To the reader: each result here is what a machine-learned model estimates the named functional would give, not a calculation or measurement. Some random noise has been added.

We consider the first-neighbour pair formed by Hf at a site normally held by B and the Ta-on-B substitution in zinc-blende BAs, for which the estimated HSE06 complex binding energy (sum of the two neutral formation energies minus that of the neutral pair) is about 1.59 eV.
The entry for a single Mn interstitial and the As_C substitutional defect side by side in 3C-SiC records the estimated HSE06 binding energy (energy released when two neutral defects form a neutral pair) as 0.68 eV.
Turning to the B_i defect as a nearest neighbour of a single Ca atom replacing La in La2O3, the estimated HSE06 defect-pair binding energy (all species neutral, positive for attraction) amounts to 4.4 eV.
As for an extra Nb atom on the monolayer immediately neighbouring an adsorbed F atom in monolayer MoS2 (remark: all defects neutral), the pair binding energy with estimated HSE06 comes out at 3.9 eV.
